Values estimated by a neural network:

Calculations on ScSi/α-Ga2O3(0001) with ML-r2SCAN yield an energy per unit interface area of -5.18 J m-2. Calculations on Cs2Ge4O7 (space group No. 164) with ML-PBEsol yield an estimated bandgap of 3.20 eV. Calculations on interstitial F in Bi2O2Te (space group No. 139) with an ML model of the study of a defect (r²SCAN, against HSE06's band edges) (remark: further charges may be stable) yield a defect formation energy at mid-gap under the most favorable growth conditions of 1.05 eV. With ML-r2SCAN, we obtain for the (311) surface plane of Ti6C2O3N (space group No. 12) an electron work function of 2.76 eV. Calculations on amorphous Al46As43Ta11 oxide with ML-r2SCAN (remark: a learned potential made the glass) yield an estimated band gap including tail states of 3.67 eV. With ML-r2SCAN, we obtain for La2PdSi3 (space group Imm2) a bulk resistivity at room temperature of 54 micro-ohm cm. With ML-r²SCAN+rVV10, we obtain for Fm-3m SrF2(110) on Fd-3m MgAl2O4(100), fit 3 (remark: this method failed a lab check) an interface separation energy of 1.41 J m-2. Calculations on amorphous Mg38Sb32Sc30 oxynitride with 8% N with an ML model of a learned potential yield a mass density ρm of 4.14 g/cm3.